Predictions of a model fitted to DFT for real and hypothetical materials

Calculations on Ca8PtGe15O40 (P2) with ML-r2SCAN yield a maximum polar LO phonon wavenumber of 835 cm⁻¹.